Machine-learning estimates, not calculations

Compound, Space group, System, Method, Diffusion barrier [eV]
rutile TiO2, -, Lu on the Ti site paired with a Ti vacancy [-5], estimated r2SCAN, 2.16
SiC, P63mc, "interstitially diffusing Sn in the +1 charge state, 4H", estimated r2SCAN, 3.14